| Crystal | Space group | Functional | Total solar absorptance of an opaque surface [%] |
|---|---|---|---|
| Ni₃AuGa₆ | No. 166 | ML-DFT-r2SCAN | 36.4 |